Approximate values from a learned model for known or invented materials.

ML-r2SCAN run on Er1 Hf3 Rh12 Ru16 Si1 (P4/mbm) (remark: 4f levels left out) finished: estimated band gap = 0.00 eV
ML-r²SCAN+U run on Cl8 H2 Mn1 S2 (P2_1/c) finished: hole mass = 11.6 m_e
ML-r2SCAN run on Er3 Sb1 Te2 (Immm) finished: formation energy = -1.45 eV per atom
an ML model of the study of a defect (r²SCAN, against HSE06's band edges) run on Ge1 Hf3 O8 (I-42m), hydrogen interstitial (remark: further charges may be stable) finished: defect's formation energy in mid-gap, under the growth that favours it = 1.46 eV